Estimates from a network trained on simulations for known or invented materials (not first-principles results).

ML-r2SCAN predicts that ZrCu₅Ga₂ (space group I4/mmm) has an unscreened plasma frequency of 4.68 eV.

ML-HSE06 gives LiCuIn₂Te₃ (space group Cm) a formation energy of -0.55 eV per atom.

ML-r2SCAN gives a Nb₃Ba gate electrode on a-HfO₂ (remark: a learned potential made the glass; this method failed a lab check) an effective work function of the metal on the dielectric of 3.27 eV.

ML-HSE06 predicts that a substitutional Au impurity at the S site in SrBa₂S₃ (space group P3̄m1) (remark: further charges may be stable) has a charge-state transition level (0/1-) referenced to the VBM of 2.16 eV.

ML-PBEsol gives In₃NiRh₂ (space group Cmmm) a compression modulus of 160 GPa.

ML-r2SCAN+rVV10 predicts that Ni(001)/Ta-terminated Ta₂AlC(0001) (211 MAX structure) (remark: this method failed a lab check) has a work of interfacial separation per unit area of 5.75 J/m².

ML-r2SCAN predicts that amorphous Ti92Zr8 oxide (remark: a learned potential made the glass) has a low-frequency dielectric constant of 31.9.

ML-r2SCAN predicts that ZnPd(LuO3)2 (space group R-3) has an ε(0) of 19.5.

ML-r2SCAN predicts that a (112̄3)-oriented Hf₃C₂ surface (space group R3̄c) has a DFT-r2SCAN adsorption energy of atomic nitrogen of -3.41 eV.

ML-r2SCAN gives BaAg₂Bi₂ (space group I4/mmm) a predicted VBM–CBM gap of 0.00 eV.

ML-r2SCAN+rVV10 predicts that Pd₃Sn(110) (Pm3̄m)/CdO(100) (Fm3̄m), lattice match 2 (remark: this method failed a lab check) has an interface separation energy of 1.63 J/m².

ML-r2SCAN gives a Ru₃Bi gate electrode on a-HfSiO₄ (remark: a learned potential made the glass; this method failed a lab check) an effective work function of the metal on the dielectric of 4.43 eV.